Estimated by a model fitted to DFT

| compound | space group | case | theory | remark | result |
|---|---|---|---|---|---|
| baddeleyite-type hafnium dioxide | - | Na<sub>i</sub>–N<sub>i</sub> center | ML-HSE06 | shallow levels aren't counted | (0/-2) defect level above the top of the valence band 3.47 eV |
| 4H-carborundum | - | Ga<sub>C</sub>–C<sub>Si</sub> center | surrogate HSE06 | shallow levels aren't counted | (0/-1) defect level above the top of the valence band 1.59 eV |
| monoclinic zirconium oxide | P2<sub>1</sub>/c | Y<sub>Zr</sub>–Mg<sub>Zr</sub> center | ML-predicted HSE06 | shallow levels aren't counted | (-1/-3) defect level above the top of the valence band 1.7 eV |
| ordered Hf<sub>0.5</sub>Zr<sub>0.5</sub>O<sub>2</sub> | Pc | Ga<sub>Hf</sub>–Be<sub>Zr</sub> center, an ordered alloy | ML-HSE06 | shallow levels aren't counted | (+1/0) defect level above the top of the valence band 0.93 eV |
| α-aluminium oxide | - | Na<sub>Al</sub>–Ga<sub>Al</sub> center | estimated HSE06 | shallow levels aren't counted | (-1/-2) defect level above the top of the valence band 1.56 eV |
| β-gallia | - | N<sub>i</sub>–Y<sub>Ga</sub> center | surrogate HSE06 | shallow levels aren't counted | (0/-1) defect level above the top of the valence band 2.66 eV |
| diamond cubic elemental silicon | Fd-3m | Si<sub>i</sub>–Co<sub>i</sub> center | ML-estimated HSE06 | shallow levels aren't counted | (+1/0) defect level above the top of the valence band 0.56 eV |
| wurtzite gallium mononitride | P6<sub>3</sub>mc | S<sub>N</sub>–Cu<sub>Ga</sub> center | surrogate HSE06 | shallow levels aren't counted | (+1/0) defect level above the top of the valence band 0.15 eV |
| α-quartz silicon(IV) oxide | - | Y<sub>Si</sub>–Se<sub>O</sub> center | estimated HSE06 | shallow levels aren't counted | (+1/0) defect level above the top of the valence band 2.58 eV |